These calculated values have been blurred a little, so none is exact

bulk 2H-MoS2, nearest-neighbour pair of an interstitial H atom and the O_S substitutional defect; approximate HSE06; binding energy in the neutral charge state 0.76 eV